Estimated by a model fitted to DFT

crystal  functional  remark  work of separation per unit area [J/m^2]
cubic HfN (100)/tetragonal AlInP2 (112) [zincblende (110)] stack  surrogate r2SCAN+rVV10  this method failed a lab check: work of separation  1.61
cubic RbH (100)/tetragonal Ba3In2O6 (001) stack  surrogate r2SCAN+rVV10  -  0.74
orthorhombic Ir2Si (100)/cubic Co (110) stack  surrogate r2SCAN+rVV10  -  4.64
tetragonal Fe2B (001)/hexagonal Tc (10-11) stack  surrogate r2SCAN+rVV10  -  5.81
C2/m CuAl(11-2) on Cmcm NbB(010)  surrogate r2SCAN+rVV10  -  3.84
trigonal TiTe2 (0001)/trigonal MgBe2N2 (10-11) stack  surrogate r2SCAN+rVV10  this method failed a lab check: work of separation  0.41
Fm-3m HoS(100) on Fd-3m YIr2(111)  surrogate r2SCAN+rVV10  -  2.21
tetragonal CuAl2 (110)/hexagonal Na3As (0001) stack  surrogate r2SCAN+rVV10  this method failed a lab check: work of separation  1.16